{"formula": "K6Ac3Sc2U3Te12Se3", "sg": "R3", "xc": "ML-r²SCAN+rVV10", "magnetisation [T]": 0.087}